Estimates, from a fitted model

For each compound: ML-estimated isotropic shear modulus [gigapascals]; ML-estimated formation enthalpy [eV/atom]; ML-estimated melting point [K]
yttrium sesquiselenide: 26 -2.14 1883
Nb4Ni3O13: 71 -2.40 1881
Cd0.04Zn1.96V0.44Sn0.55Bi0.01: 47 -0.07 967
La1.5Bi0.5S3: 33 -1.91 1698
Au2BeF23Nb3: 10 -2.61 489
BaFe2Sb1.17P0.83: 41 -0.62 1509
Rb2CaRe2O9: 14 -2.17 1079
MgZrNi2Sb2: 55 -0.69 1474
TaTi2: 27 -0.02 1874
calcium arsenide: 25 -1.28 1797
LiNaFeSi4O10: 33 -2.81 1293
SrIn2AgSb2P: 22 -0.47 1035
LiFe2NO6: 44 -1.41 1007
MnZnNi2Bi2: 33 -0.15 965
MgCo3Zn9: 49 -0.11 1091
P15Si4: 35 -0.17 1029